Estimates, from a fitted model

For each compound: ML-estimated highest phonon frequency [cm-1]; ML-estimated melting point [K]; ML-estimated enthalpy of formation [eV/atom]; ML-estimated room-temperature thermal conductivity [W m⁻¹ K⁻¹]; ML-estimated volume per atom [Å^3]
CaNa3TeCl3O15 1116 690 -0.99 1.41 14.09
O3H3I 2734 420 -0.59 1.00 11.42
LaSeBr 204 1500 -2.32 1.01 29.6
CaIr0.45Rh0.55O3 672 1700 -1.98 3.22 11.26
Yb2Tl3AsO6 682 1300 -2.09 1.66 17.26
Ca2GaNbO6 799 2100 -3.03 3.04 11.49
BaMgSbO4F 809 1800 -2.75 2.34 13.96
I4/m Ba2CoSbO6 713 1800 -2.33 2.73 13.61